Estimated by a model fitted to DFT

## YMg(110)/CoF<sub>2</sub>(100) junction
ML-predicted r2SCAN+rVV10 results
remark: this method failed a lab check: work of separation
work of separation: 2.83 J/m²

## YH<sub>2</sub>(111)/NbAs<sub>2</sub>(20-1) junction
ML-predicted r2SCAN+rVV10 results
work of separation: 2.12 J/m²

## TaSb<sub>2</sub>(10-1)/TaTe<sub>2</sub>(20-1) junction
ML-predicted r2SCAN+rVV10 results
work of separation: 0.46 J/m²

## Pm-3m YbPd(110) on Pm-3n Mo3Si(100)
ML-predicted r2SCAN+rVV10 results
work of separation: 3.13 J/m²

## TaRu(101)/NbSb<sub>2</sub>(001) junction
ML-predicted r2SCAN+rVV10 results
work of separation: 3.56 J/m²

## PbI<sub>2</sub>(0001)/Rb<sub>2</sub>SnCl<sub>6</sub>(111) junction
ML-predicted r2SCAN+rVV10 results
work of separation: 0.18 J/m²

## Re(0001) on a Pd-terminated PdCoO<sub>2</sub>(0001) (delafossite type) substrate
ML-predicted r2SCAN+rVV10 results
remark: this method has passed no lab check, and failed one on pairs that react
work of separation: 5.58 J/m²

## ScAl<sub>3</sub>(111)/PdCoO<sub>2</sub>(01-15) junction
ML-predicted r2SCAN+rVV10 results
work of separation: 3.57 J/m²

## PbCl<sub>2</sub>(100)/MgO(100) junction
ML-predicted r2SCAN+rVV10 results
work of separation: 0.27 J/m²

## Cr(111)/LaZn(110) junction
ML-predicted r2SCAN+rVV10 results
work of separation: 2.48 J/m²

## Pm-3m LaZn(100) on P63/mmc Sm(0001)
ML-predicted r2SCAN+rVV10 results
work of separation: 2.08 J/m²

## ZnSiN<sub>2</sub>(100)/SnS<sub>2</sub>(0001) junction
ML-predicted r2SCAN+rVV10 results
work of separation: 0.52 J/m²

## TiN(001) on a TaSi<sub>2</sub>(11−21) (C40 type) substrate
ML-predicted r2SCAN+rVV10 results
remark: this method has passed no lab check, and failed one on pairs that react
work of separation: 2.38 J/m²

## R-3m RbDyO2(0001) on P21212 As2SO6(001)
ML-predicted r2SCAN+rVV10 results
work of separation: 0.39 J/m²

## MgO<sub>2</sub>H<sub>2</sub>(0001)/BaO<sub>2</sub>(110) junction
ML-predicted r2SCAN+rVV10 results
work of separation: 0.63 J/m²

## Pb(110)/RbTmS<sub>2</sub>(10-14) junction
ML-predicted r2SCAN+rVV10 results
remark: this method failed a lab check: work of separation
work of separation: 0.56 J/m²